Surrogate-model predictions

4H-SiC, complex of Ga replacing a C atom and Ge in place of one Si atom by surrogate HSE06 (remark: shallow levels aren't counted) → energy of the 0/-1 transition above the valence band top 1.29 eV